ML estimates for materials that may not exist (not calculations)

* Pd, dilute Y solute: ML-r²SCAN ΔH$_{sol}$ (elemental solute reference) -3.40 eV
* Pt (space group Fm-3m), dilute Cr solute: ML-r²SCAN ΔH$_{sol}$ (elemental solute reference) -1.54 eV
* Zr (space group P6$_3$/mmc, no. 194), dilute Co solute: ML-r²SCAN ΔH$_{sol}$ (elemental solute reference) 1.00 eV
* Ru (space group P6$_3$/mmc, no. 194), dilute W solute: ML-r²SCAN ΔH$_{sol}$ (elemental solute reference) -0.19 eV
* As (space group R$\bar{3}$m, no. 166), dilute Hf solute: ML-r²SCAN+rVV10 ΔH$_{sol}$ (elemental solute reference) -0.21 eV
* Ir (space group P63/mmc), dilute S solute: ML-r²SCAN ΔH$_{sol}$ (elemental solute reference) 2.63 eV
* W (space group Pm$\bar{3}$n, no. 223), dilute P solute: ML-r²SCAN ΔH$_{sol}$ (elemental solute reference) 0.88 eV